At the ML-hybrid DFT (HSE06) level, KAgTe2 [P4/mbm] shows an estimated band gap E_g of 0.79 eV.
According to ML-G0W0 with spin-orbit coupling, calcium zirconium iridium oxide (CaZr2IrO8) [P3m1] has an estimated band gap E_g of 1.42 eV.
According to ML-hybrid DFT (HSE06), Y2CIF [P3m1] has an estimated band gap E_g of 1.59 eV.
According to ML-DD-r2SCANH with spin-orbit coupling, AlSiTe [R-3m] has an estimated band gap E_g of 1.65 eV.